# Predictions of a model fitted to DFT (not simulated directly)

## AgVO2(NO3) in P2_1/m, (001) slab
ML-r2SCAN+U+rVV10 results
ionisation energy: 6.6 eV